# Machine-learning estimates (not first-principles results)

We ran ML-r²SCAN with HSE06 band edges on interstitial O in Sr2GeO4 (P21/c) (remark: further charges may be stable) and found that its E(+1/0) - E_VBM is 1.15 eV. When interstitial O in C14H12Cl2OS (P1) is calculated with ML-DFT-HSE06 (remark: further charges may be stable), the E(+1/0) - E_VBM is 0.23 eV.